Task: estimate the ML-r2SCAN meta-GGA result for Rh3BiO6 (R3).
Answer: shear modulus 66 GPa

Task: estimate the ML-r2SCAN meta-GGA result for Zn2Ge3O8 (Cc) (at 300 K).
Answer: isotopically pure lattice thermal conductivity 11.3 W/(m K)

Task: estimate the ML-r²SCAN+rVV10 with HSE06 band edges result for orthorhombic ZrGe2(010) deposited on orthorhombic MgTe2O5(010) (remark: this method failed a lab check).
Answer: electron barrier 1.53 eV

Task: estimate the ML-r²SCAN+rVV10 result for non-crystalline Al44C46H10 (density 2.543 g/cm³) (remark: a learned potential made the glass).
Answer: formation energy 0.07 eV/atom

Q: What does ML-GGA-PBEsol give for hexagonal Ir2HfSn (P63/mmc)?
A: The phonon-limited resistivity at 300 K is 41.8 μΩ cm.

Task: estimate the ML-r2SCAN meta-GGA result for In and Pd on each other's sites in Sm11Pd4In9 (Cmmm) (charge: 0).
Answer: energy to exchange two nearby atoms 1.07 eV

Q: What does ML-r2SCAN meta-GGA give for neutral V_Sr in orthorhombic SrZnOS (Cmcm) (Sr-rich)?
A: The defect formation energy is 7.21 eV.

Q: What does ML-r2SCAN meta-GGA give for an isolated Ir impurity in tetragonal Mn (I41/amd)?
A: The heat of solution from its element is -1.10 eV.

Task: estimate the ML-r2SCAN meta-GGA result for Mg2CuAl3 (I4).
Answer: estimated band gap 0.00 eV

Q: What does ML-r²SCAN and r²SCAN+rVV10 give for monoclinic SiAs4Se8 (C2)?
A: The static permittivity is 13.4.

Task: estimate the ML-r2SCAN meta-GGA result for monoclinic TmAl2O4Br (Pm) (at 300 K).
Answer: isotopically pure lattice thermal conductivity 9.4 W/(m K)

Q: What does ML-r2SCAN meta-GGA give for orthorhombic BeSiSbP (I212121)?
A: The static permittivity is 11.9.

Task: estimate the ML-r2SCAN meta-GGA result for tetragonal WScGe2 (P42/mnm).
Answer: bulk modulus 142 GPa

Q: What does ML-r²SCAN+rVV10 give for monolayer α-In2Se3 (tetrahedral In down) on a Ti2CCl2 electrode?
A: The unrelaxed work of separation is 0.22 J/m².

Q: What does ML-r2SCAN meta-GGA give for La17FeSn6O36 (P1)?
A: The estimated band gap is 1.39 eV.

Task: estimate the ML-r²SCAN+rVV10 with HSE06 band edges result for an α-BaCu2Se2(001)/triclinic In4Sn3O12(001) heterostructure.
Answer: valence offset (film less substrate) 2.96 eV

Task: estimate the ML-r²SCAN+rVV10 result for orthorhombic KSi2P (Pmn21).
Answer: bulk modulus 39.8 GPa

Task: estimate the ML-r²SCAN with HSE06's shift result for amorphous La81P12Y7 oxide (remark: a learned potential made the glass; this method failed a lab check).
Answer: estimated Tauc gap 5.08 eV

Task: estimate the ML-r²SCAN+U result for monoclinic ZnNiF5 (P21/c).
Answer: energy of formation -2.15 eV/atom

Task: estimate the ML-r2SCAN meta-GGA result for Hf6CrSn2 (P-62m).
Answer: energy of formation -0.23 eV/atom

Q: What does ML-r2SCAN meta-GGA give for cubic HgIn2O4 (Fd-3m)?
A: The mean lattice thermal conductivity with one isotope of each element at 300 K by the Boltzmann equation in r2SCAN is 4.2 W/(m K).

Task: estimate the ML-r2SCAN meta-GGA result for tetragonal Ti5MoIr4 (P4/mmm).
Answer: energy of formation -0.78 eV/atom

Q: What does ML-r²SCAN with HSE06's shift give for amorphous Te31Ge28Si12Se29 (remark: a learned potential made the glass; this method failed a lab check)?
A: The estimated Tauc gap is 0.88 eV.

Task: estimate the ML-r²SCAN+rVV10 result for monoclinic C16H20N2 (P21/c).
Answer: mean electron mass 4.1 m_e

Task: estimate the ML-r²SCAN+rVV10 with HSE06 band edges result for a cubic RbI(100)/SrAs2O6(10-11) [P-31m] heterostructure.
Answer: valence offset (film less substrate) 2.12 eV

Q: What does ML-r²SCAN+rVV10 give for monolayer MoS2 on a W(111) electrode?
A: The unrelaxed work of separation is 2.20 J/m².

Task: estimate the ML-r²SCAN+rVV10 result for a scheelite HfGeO4(112)/hexagonal PtSb(10-10) junction (remark: this method failed a lab check).
Answer: work of separation 0.93 J/m²

Q: What does ML-HSE06 hybrid DFT give for the trigonal CsAu3S2 (0001) surface (P-3m1) (from the bulk band edges)?
A: The ionization energy is 4.25 eV.

Task: estimate the ML-r2SCAN meta-GGA result for tetragonal NpGa6Ni4Pd8 (I4/mmm).
Answer: energy of formation -0.53 eV/atom

Task: estimate the ML-r2SCAN meta-GGA result for orthorhombic Ca4MgSi2N6 (Fddd) (at 300 K).
Answer: isotopically pure lattice thermal conductivity 3.4 W/(m K)

Task: estimate the ML-r2SCAN meta-GGA result for orthorhombic Ta8AlV16Rh2 (Fmmm).
Answer: plasma frequency 3.04 eV

Q: What does ML-r²SCANh give for Rb2MgO2 (Ibam) (remark: without LO-TO splitting)?
A: The top optical phonon is 559 cm-1.